Neural-network predictions for materials that may not exist (not simulated directly).

CuAsO<sub>2</sub>I in No. 5 by ML-r2SCAN+U => valence-band hole effective mass 1.38 m0